In0.1875Al0.8125As/AlAs0.8125P0.1875 on AlAs0.75Sb0.25(001) by ML-HSE06 + spin-orbit coupling (remark: this method failed a lab check) → barrier height for holes going from In0.1875Al0.8125As to AlAs0.8125P0.1875 0.08 eV
In0.5Ga0.5As0.0625Sb0.9375/Al0.25Ga0.75Sb on GaSb(001) by ML-HSE06 + spin-orbit coupling (remark: this method failed a lab check) → barrier height for holes going from In0.5Ga0.5As0.0625Sb0.9375 to Al0.25Ga0.75Sb 0.23 eV